Output of a DFT surrogate for real and hypothetical materials (not simulated directly).

When SrMg3Be3Br11Cl3 [P1] is calculated with ML-r2SCAN+rVV10, the electron effective mass is 0.38 m_0. We ran ML-r2SCAN on KBa2SiO4F [C2/c] and found that its electron effective mass is 0.60 m_0. When C28H30N4O2S2 [P-1] is calculated with ML-r2SCAN+rVV10, the electron effective mass is 5.3 m_0. We ran ML-r2SCAN on LaAl2O4F [Pbca] and found that its electron effective mass is 3.2 m_0. We ran ML-r2SCAN+rVV10 on Na2Li2In2I3Br3 [P2] and found that its electron effective mass is 0.74 m_0. When Cs2H2Cl3F [Fmm2] is calculated with ML-r2SCAN+rVV10, the electron effective mass is 0.45 m_0. We ran ML-r2SCAN+rVV10 on NpMnInH6C3O10 [P-1] and found that its electron effective mass is 31 m_0. When Sr2Mg4Sn4Te5S5 [Fmm2] is calculated with ML-r2SCAN+rVV10, the electron effective mass is 0.252 m_0. We ran ML-r2SCAN+rVV10 on C12H18MoN6O3 [R-3] and found that its electron effective mass is 17.0 m_0. When Ba2Sr2BeO5 [P-3m1] is calculated with ML-r2SCAN, the electron effective mass is 0.77 m_0. We ran ML-r2SCAN on RbCaVO4 [P21/m] and found that its electron effective mass is 6.5 m_0. When Cs2InGaF6 [R-3] is calculated with ML-r2SCAN, the electron effective mass is 0.87 m_0. When PbSn3(TeO4)4F8 [P1] is calculated with ML-r2SCAN+rVV10, the electron effective mass is 0.50 m_0. We ran ML-r2SCAN+U on Ca10CoFe4Mo5S30 [P1] and found that its electron effective mass is 7.7 m_0. When Y2CrAlO6 [I4/mmm] is calculated with ML-r2SCAN+U, the electron effective mass is 1.33 m_0. When LiMg6Zn3NiW3O17 [P-1] is calculated with ML-r2SCAN+U, the electron effective mass is 4.3 m_0. We ran ML-r2SCAN+rVV10 on KRb2CdCl5 [I212121] and found that its electron effective mass is 0.55 m_0. We ran ML-r2SCAN on Ca2Li2TeSeF2 [P4mm] and found that its electron effective mass is 0.56 m_0. We ran ML-r2SCAN+rVV10 on CsI2 [I4/mmm] and found that its electron effective mass is 0.78 m_0. When MgCl2·2H2O [C2/m] is calculated with ML-r2SCAN+rVV10, the electron effective mass is 0.42 m_0. When Gd5O4F7 [C2] is calculated with ML-r2SCAN, the electron effective mass is 16.3 m_0. When Rb6Br5F [Pc] is calculated with ML-r2SCAN+rVV10, the electron effective mass is 0.40 m_0. When Sr2HClO6 [P1] is calculated with ML-r2SCAN, the electron effective mass is 0.71 m_0. We ran ML-r2SCAN+rVV10 on C8H6Cl2Cu2N4 [P21/c] and found that its electron effective mass is 4.9 m_0. We ran ML-r2SCAN on Li4Zr3S8 [R-3m] and found that its electron effective mass is 0.63 m_0. When NaSbN2 [R-3m] is calculated with ML-r2SCAN, the electron effective mass is 0.29 m_0. When RbIn5S8 [C2/m] is calculated with ML-r2SCAN, the electron effective mass is 0.226 m_0. When KTl(HfO3)2 [C2/c] is calculated with ML-r2SCAN, the electron effective mass is 0.73 m_0. When CuVP2Te6 [P1] is calculated with ML-r2SCAN+rVV10, the electron effective mass is 1.87 m_0. We ran ML-r2SCAN+rVV10 on K3Mg3SbAs2 [Cmme] and found that its electron effective mass is 0.246 m_0. When ZnSiP2 [Pna21] is calculated with ML-HSE06 with spin-orbit coupling where it matters, over all directions, the electron effective mass is 0.46 m_0. When MgLiP [F-43m] is calculated with ML-r2SCAN, the electron effective mass is 0.34 m_0.